A fitted model's guesses for possibly hypothetical materials (not simulated directly):

[ML-r2SCAN+rVV10] La3Sc2Bi3Se12 (P-1, triclinic): shear modulus = 25.0 GPa
[ML-GGA-PBEsol] Pt7Sb3 (I4/mmm), (001) surface: workfunction = 4.51 eV
[ML-r2SCAN+rVV10] C8H7ClS2 (C2/c, monoclinic): electron band mass = 3.7 m_e
[ML-r2SCAN+rVV10] orthorhombic Fe3Al2Si4(010) deposited on tetragonal CuMnAs(001) (remark: this method failed a lab check): ideal work of separation (W_sep) = 3.48 J m⁻²